Predictions of a model fitted to DFT (not calculations)

We ran ML-r2SCAN on the amorphous SiO2/HfO2 interface modified by an oxide layer of 75 at.% Ga and 25 at.% In on a cation basis (remark: a learned potential made the glass; this method failed a lab check; the HfO2 is largely crystalline) and found that its change in threshold voltage is 0.047 V.
When a Ni dopant on a Cd site (Ni_Cd) in CdSnP2 (I-42d) (in the growth limit that most favours this defect) is calculated with ML-r2SCAN+rVV10 with HSE06 band edges (remark: further charges may be stable), the formation energy (EF = Eg/2) is 1.57 eV.
We ran ML-r2SCAN+rVV10 on amorphous Ag66Ta20B14 oxynitride with 10% N (remark: a learned potential made the glass) and found that its volumetric mass density is 7.46 g/cm3.
We ran ML-r2SCAN with HSE06 band edges on a vacancy on the Ni sublattice (V_Ni) in NiPtF6 (R-3) (in the growth limit that most favours this defect) (remark: further charges may be stable) and found that its formation energy (EF = Eg/2) is 1.26 eV.
When TiNb4CoBi3C3 (Cm) is calculated with ML-r2SCAN, the estimated Eg is 0.00 eV.
When Ca3Y3Sc3TiO14 (P-1) is calculated with ML-r2SCAN, quasi-harmonic to first order, the r²SCAN orientation-averaged coefficient of linear thermal expansion at 300 K is 9.5 ppm/K.
We ran ML-r2SCAN on SrLa2(TeO6)(O2) (P-1) (remark: without LO-TO splitting) and found that its ω_max(Γ) is 863 cm⁻¹.
When Hf0.54Sr0.42Ta0.04O1.6 glass is calculated with ML-r2SCAN+rVV10 (remark: a learned potential made the glass), the Young modulus is 91 GPa.
When an Al dopant on a Ti site (Al_Ti) in Bi2Ti2O7 (C2/m) (in the growth limit that most favours this defect) is calculated with ML-r2SCAN with HSE06 band edges (remark: further charges may be stable), the formation energy (EF = Eg/2) is -0.07 eV.
When a B dopant on a C site (B_C) in Sc2CF2 (P-3m1) is calculated with ML-DD-RSH-CAM (remark: further charges may be stable), the (+/0) donor level above the valence band is 0.90 eV.
We ran ML-r2SCAN+rVV10 on Ni0.13As0.21Se0.46S0.2 glass (remark: a learned potential made the glass) and found that its volumetric mass density is 4.09 g/cm3.
When the CaYGaGeO6 (110) surface (Pm) is calculated with ML-r2SCAN+rVV10, the γ_surf is 1.66 J m-2.